1. H1 La1 N2 Si1 (No. 29), nitrogen-site carbon (C_N): ML-HSE06 (remark: further charges may be stable) E(0/-) - E_VBM 1.2 eV
2. germanium nitride (Ge₃N₄) (No. 159), germanium on the nitrogen site (Ge_N): ML-HSE06 (remark: further charges may be stable) E(+/0) - E_VBM 2.2 eV